According to ML-r2SCANh, Rb₂SbB₃O₈ in P2₁/c, No. 14 (remark: without LO-TO splitting) has a highest phonon wavenumber at q = 0 (without LO–TO splitting) of 1437 cm⁻¹.
According to ML-r2SCAN meta-GGA, a dilute Al impurity in bcc Ta has an impurity solution energy relative to its pure element of -0.41 eV.